formula & space group & case & method & surface energy σ [J/m2] \\
\hline
B3S3Cl3 & P63/m & (10-10) surface & ML-r²SCAN+rVV10 & 0.10 \\
CuMnSbO$_6$(100) slab & P4$_2$nm, No. 102 & - & ML-r²SCAN+U & 1.18 \\
Ca$_6$As$_3$N(101) slab & P2$_1$/c, No. 14 & - & ML-r²SCAN+rVV10 & 0.85 \\
SrCaCoAsO$_6$($\bar{1}$12) slab & P$\bar{1}$, No. 2 & - & ML-r²SCAN+U & 1.10 \\
AgNb7 & Im-3m & (321) surface & ML-r2SCAN & 2.29 \\
Na$_{15}$Y$_{12}$Ge$_2$Se$_{29}$S$_6$(110) slab & P$\bar{4}$2m, No. 111 & - & ML-r²SCAN+rVV10 & 0.56 \\
TlOF & P42/m & (100) surface & ML-r²SCAN+U & 0.61 \\
Sr$_4$IrGe(11$\bar{1}$) slab & C2/c, No. 15 & - & ML-r2SCAN & 0.50 \\
Ba$_8$HfZr$_7$O$_{24}$(110) slab & I4/mmm, No. 139 & - & ML-r2SCAN & 1.31 \\
Sc3ZnN & Pm-3m & (111) surface & ML-r2SCAN & 1.95 \\
Mo$_2$SiO$_7$(001) slab & P2, No. 3 & - & ML-r2SCAN & 0.84 \\
Nb2Sn2O11 & Cm & (11-1) surface & ML-r2SCAN & 0.68 \\